Estimated by a model fitted to DFT

monoclinic Ir₄Si₅(001) deposited on hexagonal TaB₂(10-11) | ML-r2SCAN+rVV10 | work of separation W_sep 2.8 J/m^2
orthorhombic Ti₉Se₂(010) deposited on D8m V₅Si₃(100) | ML-r2SCAN+rVV10 | work of separation W_sep 3.4 J/m^2
cubic TiCoSb(110) deposited on orthorhombic Ag₂SO₄(011) | ML-r2SCAN+rVV10 | work of separation W_sep 1.9 J/m^2
hexagonal Ru(10-11) deposited on rhombohedral Ti₂O₃(11-20) | ML-r2SCAN+rVV10 | work of separation W_sep 3.1 J/m^2
tetragonal Hf₃Ge(110) deposited on hexagonal Mo₂GaC(0001) | ML-r2SCAN+rVV10 | work of separation W_sep 5.2 J/m^2
Fm-3m Ir(111) on Pm-3m RuAl(100) | ML-r2SCAN+rVV10 | work of separation W_sep 5.3 J/m^2
interface between Fe(110) and CuAl2-type Ni₂B(112) | ML-r2SCAN+rVV10 (remark: this method has passed no lab check, and failed one on pairs that react) | work of separation W_sep 4.7 J/m^2
hexagonal LaGa₂(10-12) deposited on fcc Cu(110) | ML-r2SCAN+rVV10 | work of separation W_sep 2.5 J/m^2
tetragonal TaRu(101) deposited on cubic BaZrO₃(100) | ML-r2SCAN+rVV10 (remark: this method failed a lab check: work of separation) | work of separation W_sep 2.6 J/m^2
ilmenite-type CaSnO₃(0001) deposited on C54 RuAl₂(111) | ML-r2SCAN+rVV10 | work of separation W_sep 1.3 J/m^2
H-phase Ti₂AlN(0001) deposited on cubic SrHg(110) | ML-r2SCAN+rVV10 | work of separation W_sep 2.3 J/m^2
P63/mmc Ti3AlC2(0001) on R3m MoS2(0001) | ML-r2SCAN+rVV10 (remark: this method failed a lab check: work of separation) | work of separation W_sep 2.9 J/m^2
tetragonal CoPt(100) deposited on cubic YIr₂(100) | ML-r2SCAN+rVV10 | work of separation W_sep 4.2 J/m^2
tetragonal NbRu(101) deposited on monoclinic Pt₃Si(11-1) | ML-r2SCAN+rVV10 | work of separation W_sep 4.4 J/m^2
interface between Ag(001) and Co2Si-type Ni₂Si(100) | ML-r2SCAN+rVV10 (remark: this method has passed no lab check, and failed one on pairs that react) | work of separation W_sep 2.3 J/m^2
high-temperature BaSiO₃(001) deposited on anti-K2NiF4-type Ca₄Bi₂O(001) | ML-r2SCAN+rVV10 | work of separation W_sep 0.6 J/m^2